# ML estimates for real and hypothetical materials

Crystal	Symmetry	Functional	Imaginary part of the interband dielectric function at 3 eV
PdYLi	P21/m	ML-r2SCAN	7.13
Hf2IrSc	Immm, orthorhombic	ML-r2SCAN	13.0
CaIrNi2Zr	P4/mmm, tetragonal	ML-r2SCAN	14.1
Ag12P2PrRh12Ti2	Amm2, orthorhombic	ML-r2SCAN	14.2
Al6AuLa2Si4	R-3m, rhombohedral	ML-r2SCAN	16.8
Ta5Nb4Pd	P4/mmm	ML-r2SCAN	15.0
Hf3Ir2Ti2Zn15	P312, trigonal	ML-r2SCAN	14.8
IrLa6Mn2Rh6	C2/c, monoclinic	ML-r2SCAN	17.6
Mg3Pd2Y2	C2/m, monoclinic	ML-r2SCAN	6.81
Cu9Pd8Pt27TaV3	P2_1/m, monoclinic	ML-r2SCAN	13.9
AgBa2Pt3Zn4	P2/m, monoclinic	ML-r2SCAN	9.7
BiGe2Ni5	I4/mmm, tetragonal	ML-r2SCAN	10.1
Cu4P3Y	P4/nmm, tetragonal	ML-r2SCAN	16.8
Ga4Sc3Zn	P4/mmm, tetragonal	ML-r2SCAN	17.2
Ga2Mg2Zn15	R-3m, rhombohedral	ML-r2SCAN	11.6
In2PtRh4Sb2Sc2	Fm-3m, cubic	ML-r2SCAN	13.1
B5Co3Pr9	P-62m, hexagonal	ML-r2SCAN	13.1
In9PdRu9Y8	Pmmm, orthorhombic	ML-r2SCAN	13.3
B3Cu4Ni4Sr5	P3m1, trigonal	ML-r2SCAN	6.65
NbRu3	I4/mmm, tetragonal	ML-r2SCAN	30.4
CaGeSi	P-6m2, hexagonal	ML-r2SCAN	14.4
BiSe4Sr3	I4/mmm, tetragonal	ML-r2SCAN+rVV10	0.682
As4Ca2PtTi3	P-4m2, tetragonal	ML-r2SCAN	10.9
Al2Cu4LaMg	R-3m, rhombohedral	ML-r2SCAN	10.3